Calculated results with some random noise added

{"compound": "CdTe", "space_group": "F-43m", "system": "As migration by the vacancy mechanism, zinc-blende, on Te's site, paired with a vacancy of Te, charge +1", "method": "approximate r2SCAN", "migration barrier (in all three dimensions) [eV]": 0.56}
{"compound": "wurtzite AlN", "system": "interstitial Ru atoms [+1], unpaired electrons: 1", "method": "approximate HSE06", "remark": "r2SCAN's barrier changed by +0.38 eV from the smaller supercell to the larger, so it may not be converged in the cell's size; The lowest form's or the saddle's largest moves, in the smaller cell and then in HSE06, add up to over 0.8 Å, so HSE06's value is less sure", "diffusion barrier (within the (0 0 1) plane) [eV]": 1.42}
{"compound": "C", "system": "Fe on interstitial sites, q = +1, diamond-cubic, unpaired electrons: 1", "method": "approximate r2SCAN", "energy barrier for diffusion (excluding formation) (in all three dimensions) [eV]": 0.92}
{"compound": "rock-salt MgO", "system": "In on the Mg site paired with a Mg vacancy [-1]", "method": "approximate r2SCAN", "migration enthalpy (in all three dimensions) [eV]": 2.41}